Surrogate-model predictions

B(Si)-N(i) in diamond cubic Si was studied in estimated HSE, where its binding energy (positive if they attract) (Fermi level at the conduction band's bottom) equals 0.31 eV.
Within ML-predicted HSE, As(O)-Ni(i) in cubic Y2O3 is found to have a binding energy (positive if they attract) (Fermi level at the conduction band's bottom) of 0.38 eV.
Within ML-estimated HSE, P on Zr's site next to Ta on Zr's site in monoclinic ZrO2 (space group P21/c) is found to have a binding energy (positive if they attract) (P_Zr(-1) + Ta_Zr(+1) → P_Zr–Ta_Zr(0)) of 0.37 eV.
Lu(Al)-Ni(i) in α-Al2O3 was studied in ML-estimated HSE, where its binding energy (positive if they attract) (Lu_Al(0) + Ni_i(-1) → Lu_Al–Ni_i(-1)) equals 0.68 eV.
Within ML-HSE, Vac(Si)-Cr(i) in beta-Si3N4 is found to have a binding energy (positive if they attract) (v_Si(-1) + Cr_i(+1) → v_Si–Cr_i(0)) of 5.53 eV.
Within ML-predicted HSE, N(As)-Ti(Ga) in cubic GaAs is found to have a binding energy (positive if they attract) (N_As(0) + Ti_Ga(0) → N_As–Ti_Ga(0)) of 0.32 eV.
Within ML-predicted HSE, B on Al's site next to interstitial Fe in wurtzite AlN (space group P63mc) is found to have a binding energy (positive if they attract) (B_Al(0) + Fe_i(0) → B_Al–Fe_i(0)) of 0.8 eV.
Within ML-estimated HSE, Li(Ga)-Si(O) in beta-Ga2O3 (space group C2/m) is found to have a binding energy (positive if they attract) (Li_Ga(0) + Si_O(+4) → Li_Ga–Si_O(+4)) of 6.91 eV.
N on O's site next to a vacancy of Hf in HfZrO4 (space group Pc) (an ordered alloy) was studied in ML-HSE, where its binding energy (positive if they attract) (N_O(-1) + v_Hf(-2) → N_O–v_Hf(-3)) equals 1.56 eV.
Within ML-predicted HSE, Mg(Hf)-N(O) in HfSiO4 (space group I41/amd) is found to have a binding energy (positive if they attract) (Mg_Hf(-1) + N_O(+2) → Mg_Hf–N_O(+1)) of 3.23 eV.
Sr on Ga's site next to a vacancy of N in wurtzite GaN (space group P63mc) was studied in estimated HSE, where its binding energy (positive if they attract) (Sr_Ga(0) + v_N(+2) → Sr_Ga–v_N(+2)) equals 2.73 eV.
Cu(i)-Cu(i) in 2H-MoS2 was studied in surrogate HSE, where its binding energy (positive if they attract) (Fermi level at mid-gap) equals -0.04 eV.
Within surrogate HSE, P(Te)-Si(Te) in ZnTe (space group F-43m) is found to have a binding energy (positive if they attract) (P_Te(-1) + Si_Te(-2) → P_Te–Si_Te(-3)) of -0.44 eV.
Y(Cu)-Na(i) in cuprite (Cu2O) was studied in ML-predicted HSE, where its binding energy (positive if they attract) (Fermi level at the valence band's top) equals -2.62 eV.
O on Zn's site next to interstitial Mn in wurtzite ZnO (space group P63mc) was studied in ML-predicted HSE, where its binding energy (positive if they attract) (O_Zn(0) + Mn_i(0) → O_Zn–Mn_i(0)) equals 3.95 eV.
As(O)-Ca(Zn) in InGaZnO4 (space group P2/m) (an ordered alloy) was studied in ML-HSE, where its binding energy (positive if they attract) (between neutral defects) equals -0.02 eV.
P(O)-H(i) in baddeleyite-type HfO2 was studied in surrogate HSE, where its binding energy (positive if they attract) (P_O(-1) + H_i(+1) → P_O–H_i(0)) equals 1.1 eV.
Within ML-estimated HSE, Na(In)-Cr(i) in zincblende InP is found to have a binding energy (positive if they attract) (Na_In(-2) + Cr_i(+2) → Na_In–Cr_i(0)) of 1.84 eV.
F(O)-Te(O) in rutile GeO2 was studied in ML-HSE, where its binding energy (positive if they attract) (Fermi level at mid-gap) equals 0.42 eV.
Within ML-HSE, Ge(C)-Li(i) in diamond (C) is found to have a binding energy (positive if they attract) (Fermi level at the valence band's top) of 0.27 eV.
Y(W)-Cl(i) in 2H-WS2 (space group P63/mmc) was studied in ML-estimated HSE, where its binding energy (positive if they attract) (Y_W(-2) + Cl_i(+1) → Y_W–Cl_i(-1)) equals 1.63 eV.
Within ML-estimated HSE, Mo on Sc's site next to O on Sc's site in cubic Sc2O3 (space group Ia-3) is found to have a binding energy (positive if they attract) (Mo_Sc(+1) + O_Sc(-1) → Mo_Sc–O_Sc(0)) of 1.38 eV.
Within estimated HSE, B(Si)-Be(Si) in zincblende SiC is found to have a binding energy (positive if they attract) (B_Si(-1) + Be_Si(-2) → B_Si–Be_Si(-3)) of -1.04 eV.
Ge on Zr's site next to Sr on Zr's site in ZrSiO4 (space group I41/amd) was studied in surrogate HSE, where its binding energy (positive if they attract) (Fermi level at mid-gap) equals 0.38 eV.